{"formula": "amorphous Si0.222C0.778:H (10 at.% H, 2.901 g/cc)", "xc": "ML-r2SCAN+rVV10", "remark": "a learned potential made the glass", "formation energy [eV/atom]": 0.47}
{"formula": "Ga0.6875In0.3125As/Al0.6875In0.3125As, coherently strained to (001)-oriented InP", "xc": "ML-HSE06+SOC", "remark": "this method failed a lab check", "electron barrier from the first layer into the second [eV]": 0.76}
{"formula": "AlSb(110)/TaAl3 interface", "xc": "ML-r2SCAN", "interface energy [J/m²]": 1.38}
{"formula": "BFeNb", "sg": "Pmma", "case": "(311) facet", "xc": "ML-RPBE", "adsorption energy of CO by RPBE [eV]": -1.97}